# Machine-learning estimates for possibly hypothetical materials

ML-r2SCAN meta-GGA gives F7NRb2 in P-1 an effective mass of holes of 20.8 m₀. ML-r2SCAN with HSE06's shift gives Si0.46B0.33Ba0.14Hf0.07Ox glass (remark: a learned potential made the glass; this method failed a lab check) a predicted optical band gap (Tauc) of 6.56 eV. ML-r2SCAN with HSE06 band edges gives a Cl substitutional on O in zircon-type O4VY (defect formation energy minimized over growth conditions) (remark: further charges may be stable) a formation energy for EF in the middle of the band gap of 1.10 eV. ML-r2SCAN+rVV10 with HSE06 band edges gives cubic PrHg(111)/tetragonal InGaAs2(100) [zincblende (110)] (remark: this method failed a lab check; 4f levels left out) an Ec − EF at the interface of 0.02 eV. ML-r2SCAN+rVV10 predicts that a film of tetragonal Ca4Bi2O(001) on tetragonal CuInS2(110) (remark: this method failed a lab check) has an interfacial work of separation of 0.71 J m-2. ML-r2SCAN meta-GGA predicts that Cl11Cu7Hg8SrTe7 in P1 (remark: without LO-TO splitting) has a top zone-centre optical mode of 261 cm^-1. ML-HSE06 hybrid DFT predicts that AmAuBr5Rb4 in P2_1/c has a predicted band gap of 1.13 eV. ML-r2SCAN with HSE06 band edges predicts that Mg2La deposited on 4H-SiC(0001) (remark: this method failed a lab check) has an Ec − EF at the interface of 1.17 eV. ML-RPBE gives the (201) surface of Pd8Mo2P in C2/m an OH adsorption energy using the revised PBE functional of Hammer, Hansen and Nørskov of -0.26 eV. ML-HSE06 hybrid DFT gives Pu3SSe3 in P2 a predicted band gap of 0.00 eV. ML-r2SCAN on a learned potential's paths gives Al vacancy migration in AlO3Ti in R-3 (ion charge: 2, path: the easiest) an activation barrier for hopping of 1.88 eV. ML-r2SCAN meta-GGA gives a dilute Al solute in In in I4/mmm a heat of solution ΔH_sol from the pure element of 0.55 eV. ML-r2SCAN+U gives a neutral O-site vacancy in BaNiO5Tb2 in Immm (O-rich limit) an E_f of 5.25 eV. ML-r2SCAN meta-GGA predicts that AuMgMn2N in P4/mmm has an ωp of 3.58 eV. ML-r2SCAN+rVV10 gives Fm-3m Pt(100) on Cmc21 K2Se3(010) (remark: this method failed a lab check) an interfacial work of separation of 2.04 J m-2. ML-r2SCAN meta-GGA predicts that the crystalline Ta3YC4/a-Al2O3 interface (remark: a learned potential made the glass) has a W_sep (unrelaxed) of 1.69 J m-2. ML-r2SCAN meta-GGA predicts that AuGa on amorphous Al2O3 with 4.5 O/nm² between them (remark: a learned potential made the glass) has a W_sep (unrelaxed) of 2.60 J m-2. ML-r2SCAN+rVV10 gives AlSbY2 in Amm2 a predicted band gap of 0.00 eV. ML-HSE06 + spin-orbit coupling predicts that the MgSe/Ga0.8125In0.1875Sb heterojunction, pseudomorphic on GaAs0.0625Sb0.9375(001) (remark: this method failed a lab check) has a VBO (MgSe relative to In0.1875Ga0.8125Sb) of -2.34 eV. ML-r2SCAN+rVV10 predicts that Hf0.47Ta0.31Si0.22Ox glass (remark: a learned potential made the glass) has an elastic modulus (E) of 103 GPa. ML-r2SCAN meta-GGA gives the (10-10) Ir7Y2 surface in P6_3/mmc a surface energy γ of 2.18 J m-2. ML-PBE0 predicts that GaNbO6Sr2 in Fm-3m has an ε∞ of 4.14. ML-r2SCAN meta-GGA gives the (211) surface of Mg3BiN in Pm-3m (from the bulk band edges) a valence band maximum below the vacuum level of 4.20 eV. ML-r2SCAN+rVV10 predicts that Se0.78Te0.17Si0.05 glass (remark: a learned potential made the glass) has a volumetric mass density of 4.42 g/cc. ML-r2SCAN meta-GGA gives a neutral Lu-site vacancy in LuO4P in I4_1/amd (Lu-rich limit) an E_f of 16.03 eV. ML-BEEF-vdW, on RPBE's structures predicts that the (10-10) surface of Ca2IrSe4 in P-62m has a BEEF-vdW-computed energy of adsorption for CO of -0.83 eV. ML-r2SCAN with HSE06 band edges predicts that a Mg substitutional on In in AlInO3 in P6_3/mmc (remark: further charges may be stable) has a trap level Et − Ev (0/−1) of 1.08 eV. ML-r2SCAN meta-GGA predicts that a neutral Ba-site vacancy in BaO5Ti2 in C2/c (Ba-rich limit) has an E_f of 9.72 eV. ML-r2SCAN meta-GGA gives Sc4Ni8Pt in C2/m a ΔEf of -0.52 eV per atom. an ML model of a learned potential gives amorphous Si21Sb4Te65Se10 a volumetric mass density of 4.64 g/cc. ML-r2SCAN+rVV10 predicts that a film of cubic BeTe(110) on cubic LiF(100) (remark: this method failed a lab check) has an interfacial work of separation of 0.14 J m-2. ML-r2SCAN meta-GGA gives C26H20O4 in P-1 a modulus of elasticity in shear of 5.2 GPa.